{"compound": "Sr(BeH)Br·4H2O", "space_group": "P-1, triclinic", "method": "ML-r²SCAN and r²SCAN+rVV10", "ε(0)": 6.22}
{"compound": "Th2C12As", "space_group": "P-3m1, trigonal", "method": "ML-r2SCAN", "bulk modulus [GPa]": 103}
{"compound": "monolayer InSe on Cd(10-10)", "method": "ML-r²SCAN+rVV10", "unrelaxed work of separation W_sep [J m⁻²]": 0.34}
{"compound": "BaGe2O4", "space_group": "R-3", "method": "ML-r2SCAN", "hole eff. mass [m_0]": 1.91}
{"compound": "Mg2CaWO6", "space_group": "P2_1/c, monoclinic", "method": "ML-r2SCAN", "ε(0)": 23.7}
{"compound": "Sr3Ca2HgTe2P3", "space_group": "P-1, triclinic", "system": "F dopant on a Te site", "method": "an ML model of the study of a defect (r²SCAN, against HSE06's band edges)", "remark": "further charges may be stable", "E_f(defect) at EF = (EV + EC)/2 for the most favorable chemical potentials [eV]": 1.31}
{"compound": "ML GaSe in contact with ZrTe2", "method": "ML-r²SCAN+rVV10", "unrelaxed work of separation W_sep [J m⁻²]": 0.24}
{"compound": "Y10Hf2Zr3N10", "space_group": "P42/m", "method": "ML-r2SCAN", "formation energy from the elements [eV/atom]": -1.57}
{"compound": "YSc3Se6", "space_group": "P2_1/m, monoclinic", "system": "F dopant on a Se site", "method": "ML-HSE06", "remark": "further charges may be stable", "transition level ε(1+/0) measured from the VBM [eV]": 1.11}
{"compound": "Tl2SrO4", "space_group": "P2_1/m, monoclinic", "method": "ML-r²SCANh", "remark": "without LO-TO splitting", "highest optical phonon frequency at Γ [cm-1]": 534}
{"compound": "Zn2Ge2As3", "space_group": "R3, rhombohedral", "method": "ML-r2SCAN", "bare plasma frequency ωpl [eV]": 2.49}
{"compound": "junction between SrZr0.5Hf0.5O3 and KTaO3 on SrTiO3(001)", "method": "an ML model of a dielectric-dependent hybrid + SOC", "remark": "this method failed a lab check", "valence band offset Ev(SrZr0.5Hf0.5O3) − Ev(KTaO3) [eV]": -0.09}
{"compound": "Th2Ni3", "space_group": "Cmcm", "system": "(001) surface", "method": "ML-BEEF-vdW, on RPBE's structures", "adsorption energy ΔE_S calculated with the BEEF-vdW functional [eV]": -2.90}
{"compound": "TaNi6In", "space_group": "P6_3/mmc, hexagonal", "system": "(10-11) slab", "method": "ML-r²SCAN+rVV10", "γ_surf [J m⁻²]": 2.62}
{"compound": "Pb3SrIr2O9", "space_group": "P-3m1, trigonal", "method": "ML-r2SCAN", "formation energy from the elements [eV/atom]": -1.31}
{"compound": "RbPd5Sb3", "space_group": "Cmcm, orthorhombic", "system": "(010) slab", "method": "ML-RPBE", "H adsorption energy (RPBE) [eV]": -0.05}
{"compound": "monolayer HfS2 on NbSe2", "method": "ML-r²SCAN+rVV10", "unrelaxed work of separation W_sep [J m⁻²]": 0.26}
{"compound": "NaGeSbO5", "space_group": "C2/c, monoclinic", "method": "ML-r2SCAN", "hole eff. mass [m_0]": 3.6}
{"compound": "P63/mmc Ti3AlC2(0001) on Fd-3m ZnGa2O4(110)", "method": "ML-r²SCAN+rVV10 with HSE06 band edges", "remark": "this method failed a lab check", "Schottky barrier Φn [eV]": 0.47}
{"compound": "Mn5Ir", "space_group": "Cmmm", "method": "ML-r2SCAN", "bare plasma frequency ωpl [eV]": 3.46}
{"compound": "rhombohedral double perovskite Ba2BiSbO6(01-12) on a chalcopyrite MgGeAs2(100) substrate", "method": "ML-r²SCAN+rVV10", "remark": "this method failed a lab check", "work per unit area to separate the interface into two free surfaces [J m⁻²]": 1.20}
{"compound": "hexagonal GaN(10-10) covered by hexagonal YGa2(10-11)", "method": "ML-r²SCAN+rVV10 with HSE06 band edges", "remark": "this method failed a lab check", "Schottky barrier Φn [eV]": 1.11}
{"compound": "Ti4FeB5", "space_group": "P4/mmm, tetragonal", "method": "ML-r2SCAN", "formation energy from the elements [eV/atom]": -0.85}
{"compound": "LuY7Ni4F32", "space_group": "Cm", "method": "ML-r²SCAN+U+rVV10", "electron band mass [m_0]": 32}
{"compound": "NaYHf8Ge2N8", "space_group": "P2/m", "method": "ML-PBEsol", "formation energy from the elements [eV/atom]": -1.56}
{"compound": "Zr4TiGa3", "space_group": "I4/mcm, tetragonal", "system": "(211) slab", "method": "ML-r2SCAN", "WF [eV]": 3.85}
{"compound": "non-crystalline 37.5Nb2O5-52.9SiO2-9.6Bi2O3 (mol%)", "method": "ML-r²SCAN+rVV10", "remark": "a learned potential made the glass", "density [g/cc]": 4.02}
{"compound": "Ru2P2Se", "space_group": "Cmmm, orthorhombic", "system": "(010) slab", "method": "ML-r²SCAN+rVV10", "WF [eV]": 5.04}
{"compound": "AgPtLiF6", "space_group": "P-31c, trigonal", "system": "at 300 K", "method": "ML-r²SCAN+U", "kL (no isotope scattering) [W/m·K]": 1.41}
{"compound": "amorphous Ge17Te59S24", "method": "ML-r²SCAN+rVV10", "remark": "a learned potential made the glass", "density [g/cc]": 4.78}
{"compound": "Sc8Fe7Sn12Ru7", "space_group": "Pmn2_1, orthorhombic", "system": "single Sn ↔ Ru site swap, charge: 0", "method": "ML-r2SCAN", "defect formation energy E_form of a closely spaced antisite pair [eV]": 1.18}
{"compound": "ML PtSe2 in contact with Ru(10-10)", "method": "ML-r²SCAN+rVV10", "unrelaxed work of separation W_sep [J m⁻²]": 2.58}